Within ML-DFT (r2SCAN), Zn2In2NbN5 [C2, #5] is found to have an E_f of -0.37 eV/atom.
Within ML-r2SCAN+rVV10, SbSe [P-6m2, #187] is found to have an elastic shear modulus of 13.6 GPa.
Within ML-r2SCAN+rVV10, BaMg2Bi2 [P-3m1, #164] (for T = 300 K) is found to have an isotopically pure lattice thermal conductivity of 6.4 W/m·K.
Fe4Pt3 [P-3m1, #164] was studied in ML-DFT (r2SCAN), where its ρ(300 K) equals 8.1 μΩ-cm.
Within ML-DFT (r2SCAN), La2PtGe2 [I41md] is found to have a plasma frequency of 2.08 eV.
A neutral Ag vacancy in YAg3Al [P21/m] (Ag-rich) was studied in ML-DFT (r2SCAN), where its formation energy E_f equals 0.81 eV.
amorphous 49HfO2–20.4Lu2O3–15.6Al2O3–15SiO2 (mol%) was studied in ML-r2SCAN+rVV10 (remark: a learned potential made the glass), where its Young's modulus E equals 128 GPa.
the In7Si(111) surface [Fm-3m, #225] was studied in ML-DFT (r2SCAN), where its γ_surf equals 0.29 J/m².
Within ML-r2SCAN with hybrid band edges, amorphous Y0.6Si0.4O1.7 on Si (remark: a learned potential made the glass; this method failed a lab check) is found to have a conduction band offset (CBO, barrier for electrons) of 2.09 eV.
Within ML-r2SCAN+rVV10 with HSE06 band edges, the CaO(100) (Fm-3m)/SrSi6N8(100) (Imm2) interface is found to have an E_v(film) - E_v(substrate) of -1.22 eV.
Within ML-r2SCAN+rVV10, Mo8Pd3PtO32 [P-1, #2] is found to have an electron effective mass of 2.09 m_0.
Within ML-hybrid DFT (HSE06), In7AlP8 [P-3m1, #164] is found to have a predicted energy band gap of 1.41 eV.